# Predictions of a model fitted to DFT for materials that may not exist (not first-principles results)

a film of Ni (111) on LiGaO₂ (010) was studied in ML-r2SCAN+rVV10 with HSE06 band edges, where its ΦBn equals 1.68 eV.

RuAl(110) on In2O3(110) (bixbyite structure) was studied in ML-r2SCAN+rVV10 with HSE06 band edges, where its ΦBn equals -0.36 eV.

a film of Li (110) on α-silicon nitride-type Si₃N₄ (101̄0) was studied in ML-r2SCAN+rVV10 with HSE06 band edges, where its ΦBn equals 3.26 eV.

Within ML-r2SCAN+rVV10 with HSE06 band edges, a film of CuZn (110) on Si-ended La₂SiO₅ (010) is found to have a ΦBn of 2.31 eV.

a film of CuZn (110) on TeO₂ (100) was studied in ML-r2SCAN+rVV10 with HSE06 band edges, where its ΦBn equals 1.75 eV.

a film of Sn (100) on NaCl (110) was studied in ML-r2SCAN+rVV10 with HSE06 band edges, where its ΦBn equals 2.96 eV.

Ti(0001) on SiO2(101) (α-cristobalite structure) was studied in ML-r2SCAN+rVV10 with HSE06 band edges, where its ΦBn equals 2.98 eV.

a film of NiAl (110) on corundum-type Al₂O₃ (112̄0) was studied in ML-r2SCAN+rVV10 with HSE06 band edges, where its ΦBn equals 3.25 eV.

CuZn(110) on MgF2(110) (rutile structure) was studied in ML-r2SCAN+rVV10 with HSE06 band edges, where its ΦBn equals 2.89 eV.

a film of Bi (0001) on LaAlO₃ (101̄0) was studied in ML-r2SCAN+rVV10 with HSE06 band edges, where its ΦBn equals 2.05 eV.

Within ML-r2SCAN+rVV10 with HSE06 band edges, a film of Y (0001) on YVO₄ (100) is found to have a ΦBn of 0.28 eV.

Zn(0001) on Sr-ended SrHfO3(010) (orthorhombic perovskite structure) was studied in ML-r2SCAN+rVV10 with HSE06 band edges, where its ΦBn equals 2.36 eV.

a film of Pb (001) on MgSiN₂ (010) was studied in ML-r2SCAN+rVV10 with HSE06 band edges, where its ΦBn equals 2.92 eV.

a film of Ir (001) on BaF₂ (110) was studied in ML-r2SCAN+rVV10 with HSE06 band edges, where its ΦBn equals 4.33 eV.

Within ML-r2SCAN+rVV10 with HSE06 band edges, Sn(100) on La2SiO5(100) (X1 oxyorthosilicate structure) is found to have a ΦBn of 2.58 eV.

Within ML-r2SCAN+rVV10 with HSE06 band edges, Os(0001) on SnO(001) (litharge structure) is found to have a ΦBn of -0.11 eV.

NiAl(110) on BaWO4(101) (scheelite structure) was studied in ML-r2SCAN+rVV10 with HSE06 band edges, where its ΦBn equals 2.23 eV.

Within ML-r2SCAN+rVV10 with HSE06 band edges, a film of La (111) on Al₂SiO₅ (101) is found to have a ΦBn of 1.92 eV.

Within ML-r2SCAN+rVV10 with HSE06 band edges, a film of Sn (100) on Ta₃N₅ (011) is found to have a ΦBn of 0.00 eV.

a film of AgMg (110) on Li₂O (110) was studied in ML-r2SCAN+rVV10 with HSE06 band edges, where its ΦBn equals 3.10 eV.

Pd(001) on GaPO4(01−12) (berlinite structure) was studied in ML-r2SCAN+rVV10 with HSE06 band edges, where its ΦBn equals 2.80 eV.

a film of Mo (110) on K-ended KMgF₃ (001) was studied in ML-r2SCAN+rVV10 with HSE06 band edges, where its ΦBn equals 5.24 eV.

a film of Al₃Sc (111) on SnO₂ (101) was studied in ML-r2SCAN+rVV10 with HSE06 band edges, where its ΦBn equals -0.39 eV.

a film of Ba (110) on Mg-ended KMgF₃ (001) was studied in ML-r2SCAN+rVV10 with HSE06 band edges, where its ΦBn equals 1.82 eV.

Within ML-r2SCAN+rVV10 with HSE06 band edges, Ti(0001) on MgGa2O4(001) (spinel structure) is found to have a ΦBn of 0.66 eV.

Within ML-r2SCAN+rVV10 with HSE06 band edges, a film of RuAl (110) on InTaO₄ (1̄11) is found to have a ΦBn of 1.92 eV.

Co(0001) on Y2O3(110) (bixbyite structure) was studied in ML-r2SCAN+rVV10 with HSE06 band edges, where its ΦBn equals 2.29 eV.

Within ML-r2SCAN+rVV10 with HSE06 band edges, Au(111) on CaZrO3(001) (orthorhombic perovskite structure) is found to have a ΦBn of 2.66 eV.

a film of V (110) on CaMoO₄ (112) was studied in ML-r2SCAN+rVV10 with HSE06 band edges, where its ΦBn equals 0.60 eV.

Within ML-r2SCAN+rVV10 with HSE06 band edges, TiAl(101) on ZnWO4(010) (wolframite structure) is found to have a ΦBn of 0.35 eV.

Within ML-r2SCAN+rVV10 with HSE06 band edges, a film of Pd (111) on Hf-ended SrHfO₃ (101) is found to have a ΦBn of 3.32 eV.

Within ML-r2SCAN+rVV10 with HSE06 band edges, a film of Pd (001) on Ta₃N₅ (011) is found to have a ΦBn of 0.55 eV.